ML-r2SCAN with hybrid band edges gives Ga0.6Nd0.4O0.91N0.39 on GaN (remark: a learned potential made the glass; this method failed a lab check; 4f levels left out) an electron injection barrier of 0.70 eV. ML-r2SCAN with hybrid band edges gives amorphous Ca0.7Si0.3O1.3 on GaN (remark: a learned potential made the glass; this method failed a lab check) an electron injection barrier of 2.09 eV. ML-r2SCAN with hybrid band edges predicts that Ti0.7La0.3O1.59N0.18 on GaN (remark: a learned potential made the glass; this method failed a lab check) has an electron injection barrier of 0.81 eV. ML-r2SCAN with hybrid band edges predicts that Sc0.7B0.3O1.5 on InGaAs2 (remark: a learned potential made the glass; this method failed a lab check) has an electron injection barrier of 3.25 eV. ML-r2SCAN with hybrid band edges predicts that amorphous Ga0.6Y0.4O1.29N0.14 on GaN (remark: a learned potential made the glass; this method failed a lab check) has an electron injection barrier of 0.82 eV. ML-r2SCAN with hybrid band edges gives Zr0.7Y0.3O1.85 on SiGe (remark: a learned potential made the glass; this method failed a lab check) an electron injection barrier of 1.72 eV. ML-r2SCAN with hybrid band edges predicts that Al0.7Si0.3O1.2N0.3 on Si (remark: a learned potential made the glass; this method failed a lab check) has an electron injection barrier of 1.60 eV. ML-r2SCAN with hybrid band edges gives B0.6P0.4O1.9 on Ge (remark: a learned potential made the glass; this method failed a lab check) an electron injection barrier of 4.81 eV. ML-r2SCAN with hybrid band edges predicts that Ge0.6B0.4O1.8 on 4H-SiC (remark: a learned potential made the glass; this method failed a lab check) has an electron injection barrier of 1.13 eV. ML-r2SCAN with hybrid band edges predicts that amorphous Si0.8Hf0.2O1.71N0.19 on GaN (remark: a learned potential made the glass; this method failed a lab check) has an electron injection barrier of 3.43 eV. ML-r2SCAN with hybrid band edges predicts that amorphous Ti0.8Si0.2O2 on Ge (remark: a learned potential made the glass; this method failed a lab check) has an electron injection barrier of 1.44 eV. ML-r2SCAN with hybrid band edges gives Tm0.8Hf0.2O0.97N0.42 on 4H-SiC (remark: a learned potential made the glass; this method failed a lab check; 4f levels left out) an electron injection barrier of -0.13 eV. ML-r2SCAN with hybrid band edges predicts that Mg0.8Er0.2O1.1 on SiGe3 (remark: a learned potential made the glass; this method failed a lab check; 4f levels left out) has an electron injection barrier of 2.15 eV. ML-r2SCAN with hybrid band edges gives Tb0.7Si0.3O1.65 on Ge (remark: a learned potential made the glass; this method failed a lab check; 4f levels left out) an electron injection barrier of 3.07 eV. ML-r2SCAN with hybrid band edges predicts that Al0.6Y0.4O1.5 on 4H-SiC (remark: a learned potential made the glass; this method failed a lab check) has an electron injection barrier of 0.78 eV. ML-r2SCAN with hybrid band edges gives Ta0.8Si0.2O1.6 on InP (remark: a learned potential made the glass; this method failed a lab check) an electron injection barrier of 1.98 eV. ML-r2SCAN with hybrid band edges gives amorphous AlScO3 on InGaAs2 (remark: a learned potential made the glass; this method failed a lab check) an electron injection barrier of 3.06 eV. ML-r2SCAN with hybrid band edges predicts that La0.8Si0.2O0.64N0.64 on 4H-SiC (remark: a learned potential made the glass; this method failed a lab check) has an electron injection barrier of -0.01 eV. ML-r2SCAN with hybrid band edges predicts that amorphous Dy0.8Sr0.2O1.4 on 4H-SiC (remark: a learned potential made the glass; this method failed a lab check; 4f levels left out) has an electron injection barrier of -0.34 eV. ML-r2SCAN with hybrid band edges gives Mg2Eu2O5 on GaN (remark: a learned potential made the glass; this method failed a lab check) an electron injection barrier of 1.24 eV. ML-r2SCAN with hybrid band edges gives La0.8Zr0.2O1.6 on ML MoTe2 (remark: a learned potential made the glass; this method failed a lab check) an electron injection barrier of 3.09 eV. ML-r2SCAN with hybrid band edges predicts that amorphous Si0.8Ta0.2O1.28N0.55 on GaN (remark: a learned potential made the glass; this method failed a lab check) has an electron injection barrier of 2.21 eV. ML-r2SCAN with hybrid band edges gives amorphous Lu0.6Be0.4O1.3 on GaN (remark: a learned potential made the glass; this method failed a lab check) an electron injection barrier of 1.79 eV. ML-r2SCAN with hybrid band edges gives Dy0.6Sm0.4O1.5 on Si (remark: a learned potential made the glass; this method failed a lab check; 4f levels left out) an electron injection barrier of 1.51 eV.